Learned estimates of DFT results for real and hypothetical materials (not simulated directly).

Sc8Mo3WO24 in Pm / ML-r²SCAN+U / bulk modulus: 144 GPa
trigonal Ta₂Nb₃Fe₈Pd₄W₃ in P-3m1, trigonal / ML-r2SCAN / bulk modulus: 200 GPa
Ga2W in I4/mmm / ML-r2SCAN / bulk modulus: 168 GPa
trigonal AgPbRu₂O₇ in P3m1, trigonal / ML-r2SCAN / bulk modulus: 133 GPa
Mn6Al8SnIr3Pd4 in Imm2 / ML-r2SCAN / bulk modulus: 143 GPa
orthorhombic Ba₂MnPdGa₄ in Amm2, orthorhombic / ML-r2SCAN / bulk modulus: 47 GPa
hexagonal MgAl₃In₇Sb₈As₂ in P6₃mc, hexagonal / ML-r²SCAN+rVV10 / bulk modulus: 50 GPa
orthorhombic PbCuO₂Br in Cmcm, orthorhombic / ML-r²SCAN+rVV10 / bulk modulus: 55 GPa
tetragonal Y₂PtRhBi₂ in P-4m2, tetragonal / ML-r2SCAN / bulk modulus: 97 GPa
rhombohedral Mg₂MnCrO₆ in R-3m, rhombohedral / ML-r²SCAN+U / bulk modulus: 182 GPa
hexagonal CuBi₂ in P6/mmm, hexagonal / ML-r2SCAN / bulk modulus: 61 GPa
SrInAs in Pnma / ML-r2SCAN / bulk modulus: 41 GPa